{"compound": "Sb(0001) bonded to Y2SiO5(−111) (X2 oxyorthosilicate structure)", "method": "ML-r²SCAN+rVV10", "remark": "this method failed a lab check", "work of separation [J/m^2]": 0.4}
{"compound": "Sn(100) on YSi(111) (CrB structure)", "method": "ML-r²SCAN+rVV10", "remark": "this method failed a lab check", "work of separation [J/m^2]": 1.5}
{"compound": "La(001) bonded to YOF(0001) (rhombohedral oxyfluoride structure)", "method": "ML-r²SCAN+rVV10", "remark": "this method failed a lab check", "work of separation [J/m^2]": 0.6}
{"compound": "Mo(110) bonded to GaN(11−20) (wurtzite structure)", "method": "ML-r²SCAN+rVV10", "remark": "this method failed a lab check", "work of separation [J/m^2]": 2.9}